Output of a DFT surrogate for known or invented materials

ML-DFT-r2SCAN gives Cs₂O₃RbRh (space group P1̄, triclinic) an effective mass of electrons of 10 m_0.

ML-DFT-r2SCAN predicts that AcO₆Rb₃Sb₂ (space group P3̄m1, trigonal) has an effective mass of electrons of 1.1 m_0.

ML-r²SCAN+rVV10 predicts that GeMg₄MnSc₂Se₁₀ (space group Cm, monoclinic) has an effective mass of electrons of 0.3 m_0.

ML-r²SCAN+U predicts that Ca₂CrMg₂O₈Si (space group Pmma, orthorhombic) has an effective mass of electrons of 9 m_0.

ML-HSE06 with spin-orbit coupling where it matters, over all directions gives Cr₁₂O₁₉Ra (space group P6₃mc, hexagonal) an effective mass of electrons of 7 m_0.

ML-DFT-r2SCAN gives Ba₃O₉PaV₂ (space group Cm, monoclinic) an effective mass of electrons of 5 m_0.

ML-DFT-r2SCAN gives BGaO₄Sr (space group Ccc2, orthorhombic) an effective mass of electrons of 0.5 m_0.

ML-r²SCAN+rVV10 predicts that Cl₁₀HfW₃ (space group P1̄, triclinic) has an effective mass of electrons of 11 m_0.